Machine-learning estimates, not calculations

ML-estimated DFT-HSE06 gives W on Hf's site next to interstitial Cu in monoclinic HfO2 (space group P21/c) a binding energy (positive if they attract) (W_Hf(+1) + Cu_i(+1) → W_Hf–Cu_i(+2)) of 0.16 eV.

surrogate DFT-r2SCAN gives Va_O-mediated C_O diffusion in monoclinic zirconia (space group P2₁/c, no. 14) (-2 charge state) a migration barrier of 2.93 eV.

estimated DFT-HSE06 predicts that F on O's site next to interstitial Mn in alpha-Al2O3 (space group R-3c) has a binding energy (positive if they attract) (F_O(+1) + Mn_i(0) → F_O–Mn_i(+1)) of 0.34 eV.